Learned estimates of DFT results for known or invented materials (not simulated directly)

ML-r²SCAN gives Ge<sub>4</sub>S<sub>5</sub> (Cmcm) an elastic shear modulus of 14.2 GPa.
ML-r²SCAN gives SrHgPdO4 (R3m) an elastic shear modulus of 27.9 GPa.